* amorphous Pr50Si41La9 oxide: ML-r2SCAN (remark: a learned potential made the glass) predicted Eg including tail states 4.41 eV
* glassy As₀.₁₃S₀.₁₃O₀.₇₄: ML-r²SCAN+D3 (remark: a learned potential made the glass) predicted energy gap excluding band tails 3.31 eV
* glassy Ga₀.₁₆Ge₀.₁₈S₀.₆₆: ML-r²SCAN+D3 (remark: a learned potential made the glass) predicted energy gap excluding band tails 2.15 eV
* amorphous Ge21Si6Se73: ML-r²SCAN+D3 (remark: a learned potential made the glass) predicted energy gap excluding band tails 1.82 eV